Machine-learning estimates, not calculations

Pnma ZrGe(001) on Pbam Ti9Se2(100) by surrogate r2SCAN+rVV10 -> work of separation 3.3 J/m^2
ThN(111) [Fm-3m] on top of Ba$_{3}$V$_{2}$O$_{8}$(0001) [R-3m] by surrogate r2SCAN+rVV10 (remark: this method failed a lab check: work of separation) -> work of separation 0.9 J/m^2
F-43m BP(111)B on F-43m GaN(111)A by surrogate r2SCAN+rVV10 -> work of separation 4.86 J/m^2
Mo$_{2}$GaC(10-10) [P6$_{3}$/mmc] on top of NbPd$_{3}$(112) [I4/mmm] by surrogate r2SCAN+rVV10 -> work of separation 2.54 J/m^2